The numbers that follow are not calculations or measurements: all are machine-learned estimates of what the specified method would give. Some random noise has been added.

Modelling the Cr(110)/Pb-ended tetragonal perovskite-type PbTiO3(100) junction incorporating 9.2 Mg atoms per square nanometre (remark: not checked against measurements) with ML-predicted r2SCAN, one finds that the relaxed interfacial work of separation is 1.5 J/m2.
The separation energy per unit area (after relaxation, impurity kept on the side that minimizes the energy) obtained with ML-predicted r2SCAN for an interface holding 1.2e15 atoms/cm² of F between Au(111) and PdSi(111) (MnP structure) (remark: not checked against measurements) is 0.07 J/m2.
With ML-predicted r2SCAN+rVV10, the relaxed adhesion energy (work per area to split the interface, minimized over which surface keeps the impurity) for the Pt(001)/delafossite-type PtCoO2(11-20) junction incorporating C impurities at 1.0e15 cm⁻² (remark: this method has passed no lab check, and failed one on pairs that react) is about 2.5 J/m².
In ML-predicted r2SCAN, the relaxed work of adhesion associated with Bi(0001) in contact with MgB-ended MgB2(10-14) (aluminium diboride structure) across an interface containing Cl at an areal density of 8.7 nm^-2 (remark: not checked against measurements) is 0.0 J/m².
Going by ML-predicted r2SCAN+rVV10, the relaxed work of separation (impurity left on the energetically preferred surface) for Ru(0001) on fluorite-type CdF2(111) with S at 0.15 monolayer coverage where the two meet (remark: this method failed a lab check: a work of adhesion's change between two substrates) should be about 0.9 J/m2.
Method: ML-predicted r2SCAN+rVV10; property: relaxed separation work (lower of the values for leaving the impurity on the film or on the substrate); structure: TiN(110) (rock salt structure) coated with K(110), with 1.2e15 B atoms per square centimetre at the boundary (remark: this method has passed no lab check, and failed one on pairs that react); value: 1.56 J/m2.
In the case of a layer of Cd(0001) on a substrate of B-ended HfB2(0001) (aluminium diboride structure) with 1.2e15 atoms/cm² of S sandwiched between them (remark: not checked against measurements), the interfacial work of separation (both surfaces relaxed, impurity retained by the one that binds it more strongly) from ML-predicted r2SCAN is 0.4 J/m2.
The ML-predicted r2SCAN+rVV10 functional places the relaxed separation work (lower of the values for leaving the impurity on the film or on the substrate) for the interface between Ce(111) and Sr-ended SrHfO3(101) (orthorhombic perovskite structure) containing 8.3 C atoms per square nanometre (remark: this method failed a lab check: a work of adhesion's change between two substrates) at about 1.32 J/m².
For Cr(110) in contact with sinoite-type Si2N2O(110) across an interface containing N at a coverage of 0.12 ML (remark: this method failed its lab check), ML-predicted r2SCAN+rVV10 gives the relaxed separation work (lower of the values for leaving the impurity on the film or on the substrate) as about 2.2 J/m².
For a layer of TiAl(101) on a substrate of CaZrO3(001) (orthorhombic perovskite structure) with a sheet density of 8.7e14 F atoms per cm² sandwiched between them (remark: this method failed a lab check: a work of adhesion's change between two substrates), the ML-predicted r2SCAN+rVV10 relaxed separation work is 1.41 J/m2.
System: Ru-ended RuSi(111) (caesium chloride structure) covered first with 5.1e14 H atoms per square centimetre and then with Mo(110) (remark: not checked against measurements); functional: ML-predicted r2SCAN; film-substrate work of separation (including relaxation, with the impurity remaining on the surface where it is more stable): about 3.21 J/m².
Within the ML-predicted r2SCAN+rVV10 approximation, the separation energy per unit area (after relaxation, impurity kept on the side that minimizes the energy) for Ru(0001)/HfO2(001) (tetragonal zirconia structure) with N at 0.50 monolayer coverage between film and substrate (remark: this method failed a lab check: a work of adhesion's change between two substrates) takes the value 1.5 J/m².
The ML-predicted r2SCAN+rVV10 relaxed adhesion energy (work per area to split the interface, minimized over which surface keeps the impurity) for the interface between Rh(111) and rutile-type IrO2(101) containing H impurities at 8.2e14 cm⁻² (remark: this method has passed no lab check, and failed one on pairs that react) is 2.2 J/m².
For an interface holding 13.5 H atoms per square nanometre between Au(111) and PdSi(111) (MnP structure) (remark: this method has passed no lab check, and failed one on pairs that react), ML-predicted r2SCAN+rVV10 gives the work of separation as 0.95 J/m².
The relaxed interfacial work of separation obtained with ML-predicted r2SCAN for the TiN(001)/TaN(11-20) (ε-TaN structure) boundary decorated with C at 6.4 atoms per nm² (remark: not checked against measurements) is 0.8 J/m2.
